Estimates, from a fitted model

For each compound: ML-estimated atomic volume Ω [Å³]; ML-estimated polycrystalline shear modulus [GPa]; ML-estimated thermal conductivity [W/(m K)]; ML-estimated bulk modulus [GPa]
KCsMnO2 20.2 16.5 1.24 40.3
GaSbF6 14.17 19.3 1.64 19.9
NdPN5O16 13.41 10.8 1.50 22.6
Sb3Ge4Cl5O10 19.17 15.6 1.67 22.2
FePd0.98Rh0.02 13.61 68 74 173
CeMgAsO 19.34 45.9 3.46 79
MgH8Si3Br2O6 [P212121] 13.53 11.2 1.85 17.9
Sr7NbSi2N9 16.40 44.4 1.79 90
CoCrF6 12.12 29.6 2.85 23.2
Sr2LiZnB3O8 11.41 37.2 1.64 74
H4PbC2NiO3F 10.41 20.7 1.24 39.2
ZrPdGe 16.92 79 5.6 158
KTl4Te6 33.9 9.7 0.491 21.4
TbAs2 21.8 46.2 3.99 79
KLi3SiO4 11.11 39.4 2.05 66
Er4Ni7P6 14.11 81 19.6 147